Estimates, from a fitted model

For each compound: ML-estimated bandgap [eV]; ML-estimated highest zone-center phonon frequency [cm⁻¹]; ML-estimated thermal conductivity [W/mK]
Rb2Ga2SnS6 2.72 417 1.0
Ag5P(Se2Cl)2 (Amm2, no. 38) 2.27 434 0.21
Sr2Sb2S3Te2 1.18 294 0.75
CrBi(SeO3)3 2.73 879 1.4
Y0.09Bi0.91VSe4 0.55 315 0.77
SrMg0.18Hg0.82As2O7 3.52 938 1.5
CsAl5Zn4Te12 2.40 354 1.4
Sc2Se0.2O2.8 4.36 663 6.7